Surrogate-model predictions

Fm-3m InTe(110) on Im-3m W(110) / estimated r²SCAN+rVV10 / work of separation 2.51 J/m²
HfS₂(0001) (P-3m1) on YPtSb(110) (F-43m) / estimated r²SCAN+rVV10 / work of separation 0.77 J/m²